Estimated by a model fitted to DFT

surrogate r2SCAN+rVV10 run on orthorhombic CoGe₂(201) deposited on AlB2-type YSi₂(10-11) finished: work of separation = 2 J/m²
surrogate r2SCAN+rVV10 run on P42/mnm MoO2(001) on P4/mmm K2PtCl4(001) (remark: this method failed a lab check: work of separation) finished: work of separation = 0.4 J/m²
surrogate r2SCAN+rVV10 run on rhombohedral PtTe(0001) deposited on hexagonal InGaO₃(0001) (remark: this method failed a lab check: work of separation) finished: work of separation = 0.4 J/m²
surrogate r2SCAN+rVV10 run on CuZn(110)/TiO₂(100) (rutile structure) (remark: this method failed a lab check: a work of adhesion's change between two substrates) finished: work of separation = 0.6 J/m²